Estimates for ideal, clean interfaces

| Compound | Functional | Work of separation [J/m²] |
|---|---|---|
| ZrC (100)/TiRu (100) interface | surrogate r2SCAN+rVV10 | 3.5 |
| Pt2Ge (10-10)/MnPt (110) interface | surrogate r2SCAN+rVV10 | 3.4 |
| TiRu (100)/ZrIr3 (111) interface | surrogate r2SCAN+rVV10 | 5 |
| Fd-3m Gd2Ti2O7(100) on Fm-3m CsH(100) | surrogate r2SCAN+rVV10 | 0.7 |